Task: estimate the ML-hybrid DFT (HSE06) result for Ba₇ZrSe₅ [Cmcm].
Answer: estimated E_g 0.00 eV

Task: estimate the ML-PBEsol + spin-orbit coupling result for YMg₅Pt₆ [P2/m].
Answer: resistivity ρ at 300 K 6.6 micro-ohm cm

Q: What does ML-DFT (r2SCAN) give for CaZr₂S₃ [P6₃/mmc]?
A: The resistivity ρ at 300 K is 56 micro-ohm cm.

Task: estimate the ML-r2SCAN+U+rVV10 result for CdBr₂ [Aea2] (at 300 K).
Answer: κ_L (isotopically pure) 0.72 W/m·K

Q: What does ML-DD-RSH-CAM give for Sb on Te's site in Si2Se3Te [Cm] (remark: further charges may be stable)?
A: The (0/-) thermodynamic transition level above the valence band edge is 1.89 eV.

Q: What does ML-r2SCAN+rVV10 give for CsLiBrCl [Cmcm] (at 300 K)?
A: The κ_L (isotopically pure) is 0.76 W/m·K.

Task: estimate the ML-hybrid DFT (HSE06) result for NiCr₂S₄ [C2/m].
Answer: electronic contribution to the dielectric constant 10.0

Q: What does ML-hybrid DFT (HSE06) give for Ca4La2Ga5Hf2Si4RuO28 [C2]?
A: The heat of formation is -2.83 eV/atom.